Surrogate-model predictions

When K3Sb(10-11)/Cs2HgO2(110) is calculated with ML-estimated r2SCAN+rVV10, the ideal work of separation is 0.4 J/m^2. When YbHg(110)/ScAlO3(100) is calculated with ML-estimated r2SCAN+rVV10 (remark: this method failed a lab check: work of separation), the ideal work of separation is 1.6 J/m^2. We ran ML-estimated r2SCAN+rVV10 on Ti5Se4(100)/MnF2(110) (remark: this method failed a lab check: work of separation) and found that its ideal work of separation is 0.7 J/m^2. We ran ML-estimated r2SCAN+rVV10 on hexagonal C(0001)/Sr2Ru3O10(100) and found that its ideal work of separation is 0.4 J/m^2. We ran ML-estimated r2SCAN+rVV10 on LuMg(100)/Cr3C(010) and found that its ideal work of separation is 3.8 J/m^2. When Tm2O2S(01-11)/Rb2HgO2(001) is calculated with ML-estimated r2SCAN+rVV10, the ideal work of separation is 0.3 J/m^2. When TiNb3O6(10-11)/ErAuSn(110) is calculated with ML-estimated r2SCAN+rVV10, the ideal work of separation is 1.7 J/m^2. We ran ML-estimated r2SCAN+rVV10 on Pd(111)/hexagonal CuAlO2(11-20) (remark: this method failed a lab check: work of separation) and found that its ideal work of separation is 1.7 J/m^2. We ran ML-estimated r2SCAN+rVV10 on Ag(001)/BaWO4(001) (remark: this method failed a lab check: a work of adhesion's change between two substrates) and found that its ideal work of separation is 0.5 J/m^2. When ZrTe2(0001)/W2C(101) is calculated with ML-estimated r2SCAN+rVV10, the ideal work of separation is 1.8 J/m^2. When SrTl(100)/ThN(100) is calculated with ML-estimated r2SCAN+rVV10, the ideal work of separation is 1.4 J/m^2. When Bi4Se3(0001)/Ti2AlN(0001) is calculated with ML-estimated r2SCAN+rVV10, the ideal work of separation is 3.3 J/m^2. When SrTiO3(110)/BaZnF4(110) is calculated with ML-estimated r2SCAN+rVV10, the ideal work of separation is 1.2 J/m^2. We ran ML-estimated r2SCAN+rVV10 on Pm-3m HoTl(110) on F-43m ThNiSn(110) (remark: this method failed a lab check: work of separation) and found that its ideal work of separation is 2.2 J/m^2. When PdAs2(100)/Ta2B(001) is calculated with ML-estimated r2SCAN+rVV10, the ideal work of separation is 3.8 J/m^2. We ran ML-estimated r2SCAN+rVV10 on LaCuO3(10-14)/PtIn2(110) and found that its ideal work of separation is 2 J/m^2. When Ba2Nb5O9(001)/Ag(100) is calculated with ML-estimated r2SCAN+rVV10, the ideal work of separation is 1.2 J/m^2. We ran ML-estimated r2SCAN+rVV10 on Cu3Au(110)/Ti5Si3(10-10) and found that its ideal work of separation is 3.8 J/m^2. When SmRh(100)/V5Si3(100) is calculated with ML-estimated r2SCAN+rVV10, the ideal work of separation is 5 J/m^2. We ran ML-estimated r2SCAN+rVV10 on ZrGe(110)/Hf(0001) and found that its ideal work of separation is 3.3 J/m^2. When Ti2AlC(0001)/Fe3O4(111) is calculated with ML-estimated r2SCAN+rVV10, the ideal work of separation is 4.3 J/m^2. When Cu(111)/Mo2B(101) is calculated with ML-estimated r2SCAN+rVV10 (remark: this method has passed no lab check, and failed one on pairs that react), the ideal work of separation is 3.6 J/m^2. When Na(100)/TiSi2(001) [Fddd] is calculated with ML-estimated r2SCAN+rVV10, the ideal work of separation is 0.8 J/m^2. When YNi2(110)/ZrNi3(10-10) is calculated with ML-estimated r2SCAN+rVV10, the ideal work of separation is 4 J/m^2.